Neural-network predictions.

With ML-r2SCAN+rVV10, we obtain for a ZrSiTe contact to monolayer Bi2Te3 an unrelaxed work of separation W_sep of 0.27 J/m2.
With ML-DFT (r2SCAN), we obtain for Cs12LiGa5BiTa5Te24 (space group F222) a G-modulus of 5.4 GPa.
Calculations on a dilute S impurity in alpha-Cr with ML-DFT (r2SCAN) yield a solution energy referenced to the solute's elemental chemical potential of 1.29 eV.
With ML-hybrid DFT (HSE06), we obtain for La3YO6 (space group Ia-3) an optical dielectric constant of 3.69.
Calculations on a (001)-oriented KMnTiSe3 surface (space group P-1) with ML-DFT (r2SCAN) yield an ionization potential of 3.07 eV.
With ML-HSE06 + spin-orbit coupling, we obtain for GaAs0.3125Sb0.6875/GaAs0.6875P0.3125 on GaAs(001) (remark: this method failed a lab check) a valence band offset ΔEv (positive if lower in the second layer) of 0.95 eV.
Calculations on AsTeO4Br (space group P21) with ML-r2SCAN+rVV10 yield a predicted band gap of 3.18 eV.
Calculations on C8H10FNO3 (space group P-1) with ML-r2SCAN+rVV10 yield an electron effective mass of 6.5 mₑ.
With ML-DFT (r2SCAN), we obtain for a (10-1)-oriented Ba2PdGa surface (space group P21/m) a γ_surf of 0.37 J/m2.
Calculations on amorphous As5Ge7Se81Te7 with ML-r2SCAN+rVV10 (remark: a learned potential made the glass) yield an E-modulus of 13.0 GPa.
Calculations on Al(Ti) in TiSnO4 (space group Cm) (in the growth that favours it most) with ML-r2SCAN with HSE06 band edges (remark: further charges may be stable) yield a ΔHf (EF = E_VBM + Eg/2) of 0.38 eV.
Calculations on non-crystalline Mg–Si–La–O (25.8 at.% Mg, 10.8 at.% Si, 6.5 at.% La and 57 at.% O) with an ML model of a learned potential yield a mass density of 3.61 g/cc.
Calculations on NiW23C48 (space group C2/c) with ML-hybrid DFT (HSE06) yield a predicted band gap of 0.00 eV.
With ML-r2SCAN+rVV10, we obtain for AlB2-type YSi2 (10-11)/chalcopyrite AgInTe2 (001) (remark: this method failed a lab check) an interfacial work of separation of 0.88 J/m2.
With ML-DD-RSH-CAM, we obtain for C(P) in Ca2CuZn2P3 (space group P63/mmc) (remark: further charges may be stable) a charge-state transition level (0/-1) referenced to the VBM of 0.00 eV.
Calculations on a pair of Ga_Ru and Ru_Ga antisite defects in Ga2RuO7 (space group Pa-3) (charge: 0) with ML-DFT (r2SCAN) yield a site-exchange energy for two neighboring atoms of 1.15 eV.